AgPuSn2Br8 [P-1, triclinic] | ML-r²SCAN+rVV10 | distance to the next valence band of its spin: 0.084 eV
CaCu3Br8 [R-3m, rhombohedral] | ML-r²SCAN+U+rVV10 | distance to the next valence band of its spin: 0.014 eV
Cu3SiAg7S3O16 [I-4, tetragonal] | ML-r²SCAN | distance to the next valence band of its spin: 0.030 eV
LuMnF7 [P21/m, monoclinic] | ML-r²SCAN+U | distance to the next valence band of its spin: 0.002 eV
Sm2V3O8 [P-1, triclinic] | ML-r²SCAN+U | distance to the next valence band of its spin: 0.069 eV
Mg2UGeTe4 [P2/m, monoclinic] | ML-r²SCAN+rVV10 | distance to the next valence band of its spin: 0.229 eV
Eu4SiGeS8 [P21/m, monoclinic] | ML-r²SCAN+rVV10 | distance to the next valence band of its spin: 0.000 eV
GdBi2O4Cl [R-3c, rhombohedral] | ML-r²SCAN | distance to the next valence band of its spin: 0.165 eV